# Machine-learning estimates for real and hypothetical materials (not calculations)

We ran ML-HSE06 + spin-orbit coupling on the In0.1875Al0.8125As0.6875Sb0.3125/In0.125Al0.875As0.5625Sb0.4375 heterojunction, coherently strained to (110)-oriented GaAs0.875Sb0.125 (remark: this method failed a lab check) and found that its hole barrier from the first layer into the second is -0.07 eV. When a film of cubic K2PtCl6 (111) on cubic PbSe (111) is calculated with ML-r²SCAN+rVV10 (remark: this method failed a lab check), the work of separation is 0.24 J/m².